* Mg2NbIr2 (space group P2/m): ML-DFT-r2SCAN E_form -0.49 eV/atom
* molybdenum triselenide (space group #168): ML-DFT-r2SCAN E_form -0.52 eV/atom